tetragonal BaY$_2$Ir$_2$ (I4/mmm, no. 139) / ML-r²SCAN / bare Drude plasma energy: 2.8 eV